These calculated values have been blurred a little, so none is exact.

Entry for β-Al0.5In0.25Ga1.25O3/β-Al0.25Ga1.75O3 on β-In0.25Ga1.75O3(001): approximate dielectric-dependent hybrid with spin–orbit coupling conduction band offset Ec(second layer) − Ec(first layer) = 0.1 eV.
Density functional theory with approximate HSE06 with spin–orbit coupling puts the conduction band offset Ec(second layer) − Ec(first layer) for the InxAl1−xSb (x = 0.6875)/InAs1−xSbx (x = 0.6875) interface on a (001) InAs0.3125Sb0.6875 substrate (remark: a layer has next to no gap) at -0.71 eV.
In approximate HSE06 with spin–orbit coupling, the conduction band offset Ec(second layer) − Ec(first layer) associated with the Zn0.75Mg0.25S0.5Se0.5/ZnSe interface on a (001) GaAs substrate is 0.0 eV.
Checked the approximate HSE06 with spin–orbit coupling conduction band offset Ec(second layer) − Ec(first layer) for the CdSe/Cd0.5625Mg0.4375S0.25Se0.75 interface on a (001) ZnTe substrate and got 0.52 eV.
For In0.875Al0.125P/In0.625Ga0.375As on InP(001), approximate HSE06 with spin–orbit coupling gives the conduction band offset Ec(second layer) − Ec(first layer) as -0.40 eV.
Using approximate HSE06 with spin–orbit coupling, we find that the conduction band offset Ec(second layer) − Ec(first layer) for the Al0.3125Ga0.6875As0.4375P0.5625/GaAs interface on a (110) GaAs substrate is about -0.4 eV.
The approximate dielectric-dependent hybrid with spin–orbit coupling conduction band offset Ec(second layer) − Ec(first layer) for the KNbO3/KxAg1−xNbO3 (x = 0.5) interface on a (001) SrTiO3 substrate (remark: this method failed a lab check: barrier for electrons) is 0.2 eV.
Estimated conduction band offset Ec(second layer) − Ec(first layer) for In0.4375Al0.5625As0.375Sb0.625/In0.6875Al0.3125As0.25Sb0.75 on InAs(001) (approximate HSE06 with spin–orbit coupling): about -0.33 eV.
The approximate HSE06 with spin–orbit coupling prediction for the conduction band offset Ec(second layer) − Ec(first layer) of the InAs1−xPx (x = 0.25)/InAs interface on a (110) InAs0.5625P0.4375 substrate is -0.1 eV.
What does approximate HSE06 with spin–orbit coupling give for the conduction band offset Ec(second layer) − Ec(first layer) of the InxGa1−xN (x = 0.25)/GaN interface on a (0001) ZnO substrate? 0.5 eV.
The entry for the Si1−xGex (x = 0.40625)/Si1−xGex (x = 0.0625) interface on a (110) Si substrate records the approximate HSE06 with spin–orbit coupling conduction band offset Ec(second layer) − Ec(first layer) as 0.08 eV.
The approximate dielectric-dependent hybrid with spin–orbit coupling value of the conduction band offset Ec(second layer) − Ec(first layer) for the PbHfxTi1−xO3 (x = 0.5)/AgSbO3 interface on a (001) SrTiO3 substrate (remark: this method failed a lab check: barrier for electrons) is -2.50 eV.
For the InxAl1−xSb (x = 0.8125)/InAs1−xSbx (x = 0.8125) interface on a (001) In0.8125Al0.1875Sb substrate (remark: a layer has next to no gap), the conduction band offset Ec(second layer) − Ec(first layer) expected from approximate HSE06 with spin–orbit coupling is about -0.38 eV.
Question: For Ba0.5Pb0.5Hf0.25Ti0.75O3/PbTiO3 on PbTiO3(001) (remark: this method failed a lab check: barrier for electrons), what is the conduction band offset Ec(second layer) − Ec(first layer) in approximate dielectric-dependent hybrid with spin–orbit coupling? Answer: -0.30 eV.
Our approximate HSE06 with spin–orbit coupling estimate of the conduction band offset Ec(second layer) − Ec(first layer) for the Ge/In0.1875Ga0.8125As0.0625P0.9375 interface on a (110) Ge substrate (remark: this method failed a lab check: barrier for electrons) is 0.10 eV.
Approximate dielectric-dependent hybrid with spin–orbit coupling conduction band offset Ec(second layer) − Ec(first layer) for the β-(AlxIn1−x)2O3 (x = 0.75)/β-AlGaO3 interface on a (010) β-Ga2O3 substrate: about 0.30 eV.
The approximate HSE06 with spin–orbit coupling value of the conduction band offset Ec(second layer) − Ec(first layer) for Si0.09375Ge0.8125Sn0.09375/Si0.34375Ge0.65625 on Ge(001) is about -0.31 eV.
The entry for the AlxGa1−xP (x = 0.6875)/GaP interface on a (001) GaP substrate records the approximate HSE06 with spin–orbit coupling conduction band offset Ec(second layer) − Ec(first layer) as about 0.6 eV.
